Surrogate-model predictions for known or invented materials (not simulated directly).

ML-r2SCAN+rVV10 run on Fm-3m Au(111) on Immm CsO(010), fit 4 (remark: this method failed a lab check) finished: work of separation = 0.72 J/m²
ML-HSE06+SOC run on InₓGa₁₋ₓP (x = 0.5)/In₀.₁₈₇₅Al₀.₁₈₇₅Ga₀.₆₂₅As interface, pseudomorphic on GaP(110) (remark: this method failed a lab check) finished: band offset CBM(In₀.₁₈₇₅Al₀.₁₈₇₅Ga₀.₆₂₅As) − CBM(In₀.₅Ga₀.₅P) = -0.05 eV
ML-r²SCAN run on ordered Y₂Ge₀.₂₅Si₁.₇₅O₇ in Cm finished: estimated Eg = 5.23 eV
ML-r2SCAN+U run on Li2Ni(SeO4)2·2H2O in P-1 finished: B0 = 49.2 GPa
ML-HSE06 run on C₉H₄Ag₂N₂O₃ in C2/c finished: estimated Eg = 2.80 eV
ML-r2SCAN with HSE06's shift run on melt-quenched amorphous 75Sc₂O₃–25Al₂O₃ (mol%) (remark: a learned potential made the glass; this method failed a lab check) finished: estimated Tauc-plot optical bandgap = 5.55 eV
ML-r²SCAN run on Ag₂Ga₈Al in C2/m finished: estimated Eg = 0.00 eV
ML-r2SCAN+rVV10 run on Sr₂GdInSe₅ in Cmc2₁ finished: estimated Eg = 1.69 eV
ML-r²SCAN run on B₄Au₉O₁₈ in P1̄ finished: estimated Eg = 0.05 eV
ML-r2SCAN, quasi-harmonic to first order run on CuF₂ in Pnma finished: direction-averaged linear expansion coefficient αL(300 K) computed with the r2SCAN functional = 18.9 10⁻⁶/K
ML-r2SCAN+U run on Ba₂La₂₀N₃O₁₉ in P4/mmm finished: plasma energy ħω_p = 4.11 eV
ML-r2SCAN+rVV10 with HSE06 band edges run on film of tetragonal YSi₂(001) on monoclinic ZrO₂(111̄) (remark: this method failed a lab check) finished: electron barrier height = 1.14 eV
ML-r2SCAN+rVV10 with HSE06 band edges run on single-layer MoTe₂ contacted by VSe₂ (remark: this method failed a lab check) finished: electron barrier height = 1.18 eV
ML-r2SCAN+rVV10 run on TiTaTe₄ in P3̄m1 finished: ΔHf = -0.60 eV/atom
ML-r2SCAN+rVV10 run on (113)-oriented C₁₅H₇F₃N₂OS surface in P1̄ finished: surface formation energy = 0.14 J/m²
ML-r2SCAN+rVV10 with HSE06 band edges run on film of tetragonal CuAl₂(110) on tetragonal PrSF(001) (remark: this method failed a lab check; 4f levels left out) finished: electron barrier height = -0.25 eV
ML-r²SCAN run on Ti₂Pd deposited on CdS(0001̄) finished: interfacial energy σ = -0.74 J/m²
ML-r2SCAN+rVV10 run on single-layer SnO contacted by Au(100) finished: unrelaxed work of separation W_sep = 1.31 J/m²
ML-HSE06 run on Bi2AuF12 in P-1, interstitial F (remark: further charges may be stable) finished: (0/-1) acceptor level above the valence band = 1.63 eV
ML-r²SCAN run on GeIr₂O₅ in Pmc2₁, neutral oxygen vacancy (V_{O}), O-rich chemical potentials finished: defect formation energy = 2.86 eV
ML-r2SCAN+rVV10 with HSE06 band edges run on Cu(111) in contact with Sr-terminated SrHfO₃(101) finished: electron barrier height = 2.64 eV
ML-r²SCAN run on Sr₃Mg₆Al₂In₃Fe₂Ge₇ in P1 finished: plasma energy ħω_p = 1.73 eV
ML-r²SCAN run on TiGa₄O₂N₄ in P1̄ finished: ΔHf = -1.25 eV/atom
ML-r2SCAN+U run on cryolite-type Na₃CrF₆ finished: shear modulus = 27.5 GPa
ML-r2SCAN with HSE06's shift run on melt-quenched amorphous Ti₀.₆₇Y₀.₂₆Al₀.₀₇O₀.₃₇₈N₀.₉₇₁ (remark: a learned potential made the glass; this method failed a lab check) finished: estimated Tauc-plot optical bandgap = 2.90 eV
ML-r2SCAN+rVV10 run on cubic MgAl₂O₄(110)/TiO₂(101) (P4₂/mnm) interface (remark: this method failed a lab check) finished: work of separation = 2.03 J/m²
an ML model of a dielectric-dependent hybrid+SOC run on PbTiO₃/Ag₀.₅Na₀.₅Ta₀.₂₅As₀.₇₅O₃ interface, pseudomorphic on AgTaO₃(001) (remark: this method failed a lab check) finished: band offset VBM(PbTiO₃) − VBM(Ag₀.₅Na₀.₅Ta₀.₂₅As₀.₇₅O₃) = 0.91 eV
ML-HSE06 on a learned potential's paths run on CdGa2Te4 in I-4, Cd migration by the interstitial mechanism, charge: 2, path: the easiest finished: migration energy ΔEm = 0.66 eV
ML-r2SCAN+rVV10 run on cubic Cu₃Au(100)/hexagonal Hf(0001) interface (remark: this method failed a lab check) finished: work of separation = 4.13 J/m²
ML-r2SCAN+rVV10 run on amorphous P75Cu25 oxide (remark: a learned potential made the glass) finished: density = 2.97 g/cm^3
ML-PBEsol run on Cs₂Pa₃Te₆ in C2/m finished: ρ(300 K) = 249 μΩ-cm
ML-r2SCAN+rVV10 with HSE06 band edges run on ordered Mg₀.₅Zn₀.₅S in Cm, antisite zinc on the sulfur sublattice (Zn_{S}) (remark: further charges may be stable) finished: (+1/0) donor level above the valence band = 2.34 eV